These calculated values have been blurred a little, so none is exact

approximate r2SCAN run on bixbyite Sc2O3, Cl_O–V_O complex [+1] (remark: At the lowest form or the saddle a carrier is only weakly bound, and spreads over much of the supercell) finished: migration enthalpy (in all three dimensions) = 2.51 eV
approximate HSE06 run on CaF2 (Fm-3m), interstitial Pd in charge state 0, fluorite-type finished: long-range migration barrier (in all three dimensions) = 0.53 eV
approximate r2SCAN run on LaAlO3 (R-3c), migration of interstitial Ru, rhombohedral, charge +1, unpaired electrons: 1 finished: migration enthalpy (in all three dimensions) = 2.78 eV
approximate HSE06 run on SnO (P4/nmm), migration of interstitial W, tetragonal, charge +3, unpaired electrons: 1 (remark: r2SCAN's barrier changed by +0.41 eV from the smaller supercell to the larger, so it may not be converged in the cell's size) finished: energy barrier for diffusion (excluding formation) (within the (0 0 1) plane) = 2.24 eV
approximate r2SCAN run on ZrN (Fm-3m), interstitially diffusing O, rock-salt finished: migration barrier (in all three dimensions) = 2.21 eV
approximate HSE06 run on α-quartz SiO2, interstitial B atom in the +3 charge state finished: rate-limiting migration barrier (along [0 0 1]) = 0.53 eV
approximate r2SCAN run on Ga2O3, C_int, q = +4, β-phase finished: diffusion barrier (along [0 1 0]) = 1.36 eV
approximate HSE06 run on WSe2 (P63/mmc), vacancy-assisted Cl on Se sites (with V_Se) with charge +1, bulk 2H finished: long-range migration barrier (within the (0 0 1) plane) = 3.45 eV
approximate r2SCAN run on SiGe, ordered as zinc blende (the real alloy is random), Pd_int in charge state 0 finished: migration energy (in all three dimensions) = 0.53 eV
approximate r2SCAN run on AlAs (F-43m), In_i^+3, zinc-blende finished: hopping barrier for long-range diffusion (in all three dimensions) = 1.54 eV
approximate HSE06 run on diamond, vacancy-assisted Sn on C sites (with V_C) in the -2 charge state (remark: r2SCAN's barrier changed by -0.90 eV from the smaller supercell to the larger, so it may not be converged in the cell's size) finished: migration barrier (in all three dimensions) = 10.28 eV
approximate HSE06 run on Y2O3 (Ia-3), Pd_i in charge state 0, bixbyite finished: migration barrier (in all three dimensions) = 0.8 eV
approximate HSE06 run on BAs (F-43m), Ni interstitial in the 0 charge state, zinc-blende finished: migration energy (in all three dimensions) = 1.14 eV
approximate HSE06 run on zinc-blende GaAs, substitutional B on the Ga sublattice diffusing with a Ga vacancy, q = -3 finished: activation energy for migration (in all three dimensions) = 3.02 eV
approximate r2SCAN run on ZnSe (F-43m), migration of interstitial magnesium, zinc-blende, charge +2 finished: migration energy (in all three dimensions) = 0.66 eV
approximate r2SCAN run on rhombohedral YOF, interstitial H, q = +1 finished: energy barrier for diffusion (excluding formation) (within the (0 0 1) plane) = 0.31 eV
approximate r2SCAN run on InGaAs2 (P-4m2), interstitial B diffusion, ordered zinc-blende, charge +1 finished: migration barrier (within the (0 0 1) plane) = 1.25 eV
approximate r2SCAN run on CdTe, S on interstitial sites, q = 0, zinc-blende (remark: The final single points moved r2SCAN's barrier by +0.14 eV, so it depends on the k-points, or on which electronic state a run finds) finished: migration barrier (in all three dimensions) = 0.25 eV
approximate r2SCAN run on ZnO, Al interstitial with charge +3, wurtzite (remark: In r2SCAN a form with the displaced host atom further from the guest, or the host further rearranged, lies up to 0.3 eV below the lowest compact form) finished: migration barrier (within the (0 0 1) plane) = 1.94 eV
approximate r2SCAN run on rutile GeO2, Sn substituting Ge and migrating via a Ge vacancy, q = -4 finished: migration barrier (along [0 0 1]) = 2.5 eV
approximate r2SCAN run on 3C-SiC, Mn(i) in charge state +2, unpaired electrons: 5 finished: migration barrier (in all three dimensions) = 2.53 eV
approximate r2SCAN run on La2O3 (P-3m1), interstitial Ru atoms in the +2 charge state, hexagonal (remark: If the spin changes on the way, to 2 unpaired electrons, the barrier in r2SCAN could be as low as 2.71 eV; If the spin changes on the way, to 2 unpaired electrons, the barrier in HSE06 could be as low as 2.69 eV) finished: migration barrier (within the (0 0 1) plane) = 3.63 eV
approximate HSE06 run on HfO2, interstitially diffusing Sn [+4], polar orthorhombic (remark: r2SCAN's barrier changed by +0.41 eV from the smaller supercell to the larger, so it may not be converged in the cell's size) finished: migration barrier (along [0 0 1]) = 2.4 eV
approximate r2SCAN run on AlN (P63mc), In migration by the interstitial mechanism, wurtzite, charge +3 (remark: r2SCAN's barrier changed by +0.38 eV from the smaller supercell to the larger, so it may not be converged in the cell's size; In r2SCAN a form with the displaced host atom further from the guest, or the host further rearranged, lies up to 0.3 eV below the lowest compact form) finished: activation energy for migration (within the (0 0 1) plane) = 1.85 eV
approximate r2SCAN run on MgO, -1 state of Cl interstitial, rock-salt finished: hopping barrier for long-range diffusion (in all three dimensions) = 1.08 eV
approximate r2SCAN run on SrTiO3, mobile interstitial Mo in charge state +6, tetragonal (remark: In r2SCAN a form with the displaced host atom further from the guest, or the host further rearranged, lies up to 0.1 eV below the lowest compact form) finished: energy barrier for diffusion (excluding formation) (in all three dimensions) = 3.47 eV
approximate r2SCAN run on fcc Cu, Ti on the Cu site paired with a Cu vacancy finished: diffusion barrier (in all three dimensions) = 0.52 eV
approximate HSE06 run on BN (P63/mmc), mobile interstitial Ru [+1], hexagonal, unpaired electrons: 1 (remark: If the spin changes on the way, to 3 unpaired electrons, the barrier in r2SCAN could be as low as 1.15 eV; If the spin changes on the way, to 3 unpaired electrons, the barrier in HSE06 could be as low as 1.23 eV) finished: diffusion barrier (within the (0 0 1) plane) = 1.67 eV
approximate r2SCAN run on hafnon, HfSiO4, diffusing Au interstitials, q = +1 finished: rate-limiting migration barrier (along [0 0 1]) = 0.37 eV
approximate r2SCAN run on W (Im-3m), Au(W) diffusing via V(W), bcc finished: migration energy (in all three dimensions) = 2.14 eV
approximate r2SCAN run on CoSi2 (Fm-3m), Pd substituting Co and migrating via a Co vacancy, fluorite-type finished: diffusion barrier (in all three dimensions) = 2.82 eV
approximate r2SCAN run on Si3N4 (P63/m), interstitial Pt atom in the 0 charge state, β-phase finished: activation energy for migration (along [0 0 1]) = 0.09 eV